Estimates from a network trained on simulations (not simulated directly).

With ML-r2SCAN+rVV10, we obtain for non-crystalline Hf24.7Ta7.4O67.9 (remark: a learned potential made the glass) a density (d) of 9.16 g cm⁻³. With ML-r²SCAN, we obtain for a-Fe8TaP (remark: a learned potential made the glass) a density (d) of 8.77 g cm⁻³. Calculations on amorphous Ge24Sb7Te64Se5 with ML-r2SCAN+rVV10 (remark: a learned potential made the glass) yield a density (d) of 5.44 g cm⁻³. Calculations on non-crystalline Hf15.3Zr13.3Ti4.7O66.7 with ML-r2SCAN+rVV10 (remark: a learned potential made the glass) yield a density (d) of 7.17 g cm⁻³. Calculations on amorphous Si85K15 oxide with ML-r2SCAN+rVV10 (remark: a learned potential made the glass) yield a density (d) of 2.23 g cm⁻³. With ML-r2SCAN+rVV10, we obtain for amorphous Sn69Hf19Sr12 oxide (remark: a learned potential made the glass) a density (d) of 6.81 g cm⁻³. With ML-r2SCAN+rVV10, we obtain for non-crystalline Ti–Al–O–N (32.3 at.% Ti, 7.1 at.% Al, 31.5 at.% O and 29.1 at.% N) (remark: a learned potential made the glass) a density (d) of 4.03 g cm⁻³. With ML-r²SCAN, we obtain for a-AlCrB (atomic ratio Al:Cr:B = 59:32:9) (remark: a learned potential made the glass) a density (d) of 3.90 g cm⁻³. Calculations on non-crystalline Ta16Zn12.2Ti6.6O65.3 with ML-r2SCAN+rVV10 (remark: a learned potential made the glass) yield a density (d) of 6.66 g cm⁻³. Calculations on a-NiFeP (atomic ratio Ni:Fe:P = 69:26:5) with ML-r²SCAN (remark: a learned potential made the glass) yield a density (d) of 8.44 g cm⁻³. Calculations on a-MoTa (atomic ratio Mo:Ta = 82:18) with ML-r²SCAN (remark: a learned potential made the glass) yield a density (d) of 11.21 g cm⁻³. With ML-r2SCAN+rVV10, we obtain for non-crystalline Zr16Y13.1Ti6.4O64.5 (remark: a learned potential made the glass) a density (d) of 5.15 g cm⁻³. Calculations on amorphous Al46Nb34Zr20 with ML-r²SCAN (remark: a learned potential made the glass) yield a density (d) of 5.76 g cm⁻³. Calculations on non-crystalline K–O–N (71.1 at.% K, 15.6 at.% O and 13.3 at.% N) with ML-r2SCAN+rVV10 (remark: a learned potential made the glass) yield a density (d) of 3.03 g cm⁻³. With ML-r2SCAN+rVV10, we obtain for non-crystalline Sn23.6Al4.6Ga3.9In3.2O64.7 (remark: a learned potential made the glass) a density (d) of 6.19 g cm⁻³. With ML-r2SCAN+rVV10, we obtain for non-crystalline Hf22.1Si9Zn3.4O65.5 (remark: a learned potential made the glass) a density (d) of 7.27 g cm⁻³. With ML-r2SCAN+rVV10, we obtain for non-crystalline Si–Hf–Y–O–N (15.1 at.% Si, 13.9 at.% Hf, 10.8 at.% Y, 31.9 at.% O and 28.3 at.% N) (remark: a learned potential made the glass) a density (d) of 6.14 g cm⁻³. With ML-r²SCAN, we obtain for amorphous Co75Zr18W7 (remark: a learned potential made the glass) a density (d) of 9.28 g cm⁻³. With ML-r2SCAN+rVV10, we obtain for amorphous Sb7Zn9As84 (remark: a learned potential made the glass) a density (d) of 5.05 g cm⁻³. Calculations on non-crystalline Zr16.2Zn7.7Sn7In5.9O63.1 with ML-r2SCAN+rVV10 (remark: a learned potential made the glass) yield a density (d) of 5.94 g cm⁻³. With ML-r2SCAN+rVV10, we obtain for non-crystalline SiSeS (atomic ratio Si:Se:S = 12:43:45) (remark: a learned potential made the glass) a density (d) of 2.93 g cm⁻³. Calculations on non-crystalline Ca22.5Hf10.2B9.8O57.5 with ML-r2SCAN+rVV10 (remark: a learned potential made the glass) yield a density (d) of 4.55 g cm⁻³. With ML-r²SCAN, we obtain for amorphous Co47Fe22Pd31 (remark: a learned potential made the glass) a density (d) of 9.47 g cm⁻³. With ML-r2SCAN+rVV10, we obtain for amorphous In54Si24W15Ga7 oxide (remark: a learned potential made the glass) a density (d) of 5.71 g cm⁻³. With ML-r2SCAN+rVV10, we obtain for amorphous Si82Ba10P8 oxide (remark: a learned potential made the glass) a density (d) of 2.63 g cm⁻³. Calculations on amorphous Mg44Si38B18 oxide with ML-r2SCAN+rVV10 (remark: a learned potential made the glass) yield a density (d) of 2.63 g cm⁻³. With ML-r2SCAN+rVV10, we obtain for amorphous Zn80Cr20 oxide (remark: a learned potential made the glass) a density (d) of 5.41 g cm⁻³. Calculations on a-Bi4Si with ML-r²SCAN (remark: a learned potential made the glass) yield a density (d) of 7.34 g cm⁻³. With ML-r2SCAN+rVV10, we obtain for amorphous Sn81Ge10W9 oxide (remark: a learned potential made the glass) a density (d) of 6.36 g cm⁻³. Calculations on non-crystalline SbSe (atomic ratio Sb:Se = 58:42) with ML-r2SCAN+rVV10 (remark: a learned potential made the glass) yield a density (d) of 5.61 g cm⁻³. With ML-r2SCAN+rVV10, we obtain for non-crystalline Zn19.3B10.7Ga7.7Ge5.1O57.2 (remark: a learned potential made the glass) a density (d) of 4.51 g cm⁻³. With ML-r2SCAN+rVV10, we obtain for non-crystalline La31.2B8.8O60 (remark: a learned potential made the glass) a density (d) of 5.81 g cm⁻³.